Estimates, from a fitted model

Columns: ML-estimated volume per atom [Å³]; ML-estimated modulus of rigidity [gigapascals]
SmMnPS, 20.5 33
AlH₁₂I₆N₃, 19.07 5.5
NdAsSe (Pnma), 23.8 43
SnSe₀.₉₈Te₀.₀₂, 26.9 19
GdTiGa₄Ge₂, 18.02 52
KEuHf₈O₈, 14.29 90
NaC4SO3F9, 13.42 5.7
Ge2Hg6O7, 17.14 21
Li₂NiCl₅, 19.54 12
LuWCl7, 26.6 9
H₈RhClI₂C₈O₂, 14.66 5.3
Zn₀.₁₄Mg₀.₈₆Te, 32.2 13
KSc₄P₄IO₁₂, 15.43 34
KSb₃S₅, 26.4 12
PAgAuS₃, 21.2 13
VCl2O2, 20.6 9